Estimated by a model fitted to DFT

With ML-estimated HSE, we obtain for the tin–iron complex (Sn_Mg–Fe_i) in magnesium monoxide a binding energy (positive = bound) for Sn_Mg^•• + Fe_i^• ⇌ (Sn_Mg–Fe_i)^••• of -0.92 eV.

With ML-HSE, we obtain for indium interstitial migration in monoclinic hafnium(IV) oxide (space group P2_1/c) (charge state +3) a migration barrier of 2.36 eV.

Calculations on vacancy-mediated sulfur diffusion on the fluorine sublattice in fluorite-type calcium difluoride (space group Fm-3m) (charge state +2) with surrogate HSE yield a migration barrier of 1.51 eV.

Calculations on the antimony–lithium complex (Sb_Zn–Li_i) in zinc monoxide with ML-estimated HSE yield a binding energy (positive = bound) for Fermi energy at mid-gap of -1.18 eV.

Calculations on the silver–lithium complex (Ag_Cd–Li_i) in cadmium(II) telluride with ML-HSE yield a binding energy (positive = bound) for Fermi energy at mid-gap of 0.46 eV.

With ML-HSE, we obtain for the beryllium–carbon complex (Be_La–C_O) in hexagonal lanthanum sesquioxide (space group P-3m1) (remark: shallow levels aren't counted) a triple acceptor level (2−/3−) below E_c of 1.47 eV.

With ML-estimated HSE, we obtain for Ga on Al's site next to interstitial Cr in θ-Al2O3 (space group C2/m) a binding energy (positive = bound) for Ga_Al^× + Cr_i^× ⇌ (Ga_Al–Cr_i)^× of 0.26 eV.

With ML-HSE, we obtain for the fluorine–sulfur complex (F_O–S_O) in anatase titanium(IV) oxide (space group I4_1/amd) a binding energy (positive = bound) for F_O^• + S_O^•• ⇌ (F_O–S_O)^••• of 0 eV.

With ML-HSE, we obtain for the hafnium–tantalum complex (Hf_In–Ta_In) in cubic diindium trioxide a binding energy (positive = bound) for Hf_In^• + Ta_In^•• ⇌ (Hf_In–Ta_In)^••• of -0.58 eV.

Calculations on the strontium–beryllium complex (Sr_Ga–Be_i) in gallium monoarsenide with ML-HSE yield a binding energy (positive = bound) for Sr_Ga′ + Be_i^•• ⇌ (Sr_Ga–Be_i)^• of 1.09 eV.

With ML-estimated r²SCAN, we obtain for S migration by the vacancy mechanism in ZrO2 (space group P42/nmc) (tetragonal, on O's site, paired with a vacancy of O, charge 0) a migration barrier of 2.58 eV.

With surrogate HSE, we obtain for W on Si's site next to interstitial Fe in diamond cubic Si (space group Fd-3m) (remark: shallow levels aren't counted) a double donor level (2+/+) above E_v of 0.49 eV.